Estimates for ideal, clean interfaces

| formula | theory | remark | work of separation [J/m²] |
|---|---|---|---|
| P21/m Ta2Se3(10-1) on Pm-3m Ca3SnO(110) | ML-predicted r2SCAN+rVV10 | this method failed a lab check: work of separation | 0.91 |
| orthorhombic antimony selenide (100) grown on hexagonal silver aluminate (10-10) | ML-predicted r2SCAN+rVV10 | - | 0.35 |
| cubic germanium telluride (110) grown on cubic beryllium selenide (110) | ML-predicted r2SCAN+rVV10 | - | 0.26 |
| C2/m Hf2Te(001) on R3m RbIO3(11-20) | ML-predicted r2SCAN+rVV10 | this method failed a lab check: work of separation | 1.76 |
| P6/mmm AlB2(0001) on P-31m BaSb2O6(10-11) | ML-predicted r2SCAN+rVV10 | this method failed a lab check: work of separation | 2.12 |
| cubic potassium(100) grown on cubic yttrium monoselenide (100) | ML-predicted r2SCAN+rVV10 | - | 0.33 |
| monoclinic cobalt monogermanide (110) grown on hexagonal molybdenum monocarbide (10-11) | ML-predicted r2SCAN+rVV10 | - | 3.54 |
| hexagonal Hf5Si3(0001) grown on cubic iridium(111) | ML-predicted r2SCAN+rVV10 | - | 5.19 |